Rough figures, taken from calculations and perturbed at random

The (V_Hf + Zr_Hf) complex in m-HfO2 was studied in approximate hybrid DFT (HSE06) (remark: the host may rearrange around Zr_Hf–v_Hf(0); the host may rearrange around Zr_Hf–v_Hf(-1)), where its (−/0) thermodynamic transition level above the valence band edge equals 2.01 eV.
The (Hf_Al + Ga_Al) complex in alpha-Al2O3 was studied in approximate hybrid DFT (HSE06), where its binding energy (> 0 is attractive) for neutral pair from neutral constituents equals 0.55 eV.
The (Fe_Ga + C_N) complex in GaN was studied in approximate hybrid DFT (HSE06), where its binding energy (> 0 is attractive) for n-type limit, EF = Ec equals -0.13 eV.
The (V_Si + F_C) complex in 4H-CSi was studied in approximate hybrid DFT (HSE06), where its (+/2+) thermodynamic transition level above the valence band edge equals 0.46 eV.